Estimates, from a fitted model

# ML-estimated heat of formation [eV atom⁻¹]; ML-estimated thermal conductivity [W/mK]; ML-estimated bulk modulus [GPa]; ML-estimated volume per atom [Å³/atom]; ML-estimated indentation hardness [gigapascals]
LiSrN: -0.60, 3.4, 60, 17.3, 4.3
Ag2NiS2: -0.26, 3.6, 76, 16.7, 0.9
Ge13S5: -0.18, 2.9, 39, 21, 2.5
LaAl0.2Ni4.8: -0.28, 29, 140, 14.4, 5.3
GeCl2: -0.91, 1.6, 19, 26, 0.60
TaHg: 0.11, 26, 140, 18.8, 2.2
HfEu: -0.03, 13, 34, 32, 0.9
Co3Pb4: 0.15, 6.9, 78, 19.5, 2.6
FeRh2O4: -1.14, 7.6, 190, 11.1, 7.4
Li3Si3N5: -1.24, 12, 130, 9.6, 13
Li6Fe3Cl14: -1.59, 1.5, 23, 20, 1.2
CsSiIO5: -1.84, 1.3, 36, 17.2, 3.6
ZrV3: -0.06, 13, 130, 16.2, 4.2
NbGa1.87Cu0.13 (space group P63/mmc): -0.35, 12, 140, 15.8, 6.3
HoBiTeBr4: -1.31, 0.50, 19, 34, 0.9
ZrMn5: -0.15, 5.5, 120, 14.0, 6.9